{"formula": "Ca3GeF2", "sg": "Pnma", "xc": "ML-HSE06", "estimated direct band gap [eV]": 1.32}
{"formula": "AlCo6Zn5", "sg": "Cmmm", "xc": "ML-r2SCAN", "largest sphere-integrated spin magnetic moment [μ_B]": 1.52}
{"formula": "LiMnIr6", "sg": "Pmmm", "xc": "ML-r2SCAN", "minimum unscreened plasma energy over polarizations [eV]": 3.15}
{"formula": "P63/mmc Re(10-10) on Pnma BiF3(100)", "xc": "ML-r2SCAN+rVV10 with HSE06 band edges", "remark": "this method failed a lab check", "hole injection barrier [eV]": 3.84}
{"formula": "Sr2YF7", "sg": "P21/c", "xc": "ML-r2SCAN", "ionic dielectric constant": 6.4}
{"formula": "Mn2Zn3Sb4", "sg": "R3m", "xc": "ML-r2SCAN+rVV10", "min(E_non-FM) − E_FM [meV per magnetic atom]": 0}
{"formula": "Y9Hf9In6P2N3", "sg": "P4mm", "xc": "ML-r2SCAN", "⟨ω_ph⟩ [cm⁻¹]": 166}
{"formula": "F-43m GaN(110) on P4/nmm WO3(001)", "xc": "ML-r2SCAN+rVV10", "shortest film–substrate distance [Å]": 1.98}
{"formula": "BaPt4GaAl2", "sg": "R-3m", "xc": "ML-r2SCAN", "reflectivity (650 nm) [%]": 66.7}
{"formula": "Ag4RbBr5", "sg": "R-3m", "xc": "ML-r2SCAN with spin–orbit coupling", "r²SCAN energy gap with spin-orbit interaction [eV]": 1.53}
{"formula": "Y4SiPS2", "sg": "P2/m", "xc": "ML-r2SCAN+rVV10", "reflectivity (450 nm) [%]": 29.9}
{"formula": "Nd2NiGe", "sg": "R3m", "xc": "ML-r2SCAN+rVV10", "V/N [Å³ per atom]": 24.2}